These calculated values have been blurred a little, so none is exact.

What does approximate HSE06 give for the transition level above valence band (0/-1) of an aluminum–beryllium defect pair (AlSi–BeSi) in 4H-SiC (P6$_3$mc)? 0.76 eV.
In the case of a germanium–manganese defect pair (GeGa–MnGa) in GaN, the transition level above valence band (+2/+1) from approximate HSE06 is 0.68 eV.
[approximate HSE06] The transition level above valence band (0/-1) for a carbon–silicon divacancy (VC–VSi) in 4H-SiC is 1.98 eV.
Here the transition level above valence band (0/-1) for a germanium–sulfur defect pair (GeAl–SN) in AlN is given by approximate PBE0 as 5.26 eV.
The approximate r²SCAN data give the transition level above valence band (+2/0) for C on B's site next to interstitial H in h-BN (P63/mmc) as 0.50 eV.
The transition level above valence band (+3/+2) that approximate r²SCAN assigns to N on O's site next to Sr on La's site in hexagonal La2O3 (P-3m1) (remark: the host may rearrange around N_O–Sr_La(+2)) is about 0.26 eV.
In this work, the transition level above valence band (+4/+3) for a nitrogen–silicon defect pair (NO–SiHf) in ferroelectric orthorhombic HfO$_2$ (remark: N_O–Si_Hf(+4) has rearranged away from the named sites) at the approximate HSE06 level is 1.9 eV.
When a sulfur–fluorine defect pair (S$_{\mathrm{O}}$–F$_{\mathrm{i}}$) in monoclinic HfO$_2$ (P2$_1$/c) (remark: S_O–F_i can rearrange into a lower defect) is treated with approximate r²SCAN, the transition level above valence band (+2/+1) is about 0.5 eV.
Approximate r²SCAN | a tin–copper defect pair (Sn$_{\mathrm{Si}}$–Cu$_{\mathrm{i}}$) in Si | transition level above valence band (+1/0) | 0.7 eV
For Cl on O's site next to interstitial O in monoclinic ZrO2 (P21/c) (remark: Cl_O–O_i(+3) has rearranged away from the named sites), the transition level above valence band (+3/+1) expected from approximate HSE06 is about 0.88 eV.
The short answer is that the approximate HSE06 transition level above valence band (+1/0) for Ti on Ga's site in β-Ga2O3 (C2/m) is 3.57 eV.
For a strontium–titanium defect pair (SrHf–TiHf) in ferroelectric orthorhombic HfO$_2$ (remark: the host may rearrange around Sr_Hf–Ti_Hf(+1); the host may rearrange around Sr_Hf–Ti_Hf(0)), we find the approximate HSE06 transition level above valence band (+1/0) to be about 0.54 eV.
For reference, the approximate r²SCAN transition level above valence band (+3/+2) for a silicon–silicon defect pair (SiIn–SiIn) in bixbyite In$_2$O$_3$ is -0.4 eV.
Approximate r²SCAN puts the transition level above valence band (+2/0) for C on O's site in α-quartz SiO2 (P3221) at 0.90 eV.
For F on O's site next to Y on Hf's site in monoclinic HfO2 (P21/c), approximate PBE0 gives the transition level above valence band (+1/0) as 0.4 eV.
If approximate HSE06 is used for an aluminum–oxygen defect pair (Al$_{\mathrm{Si}}$–O$_{\mathrm{i}}$) in 4H-SiC, the resulting transition level above valence band (+1/0) is 0.53 eV.
Going by approximate r²SCAN, the transition level above valence band (-1/-2) for a hafnium-site vacancy (VHf) in ferroelectric orthorhombic HfO$_2$ (remark: the host may rearrange around v_Hf(-1); v_Hf can rearrange into a lower defect) should be 1.92 eV.
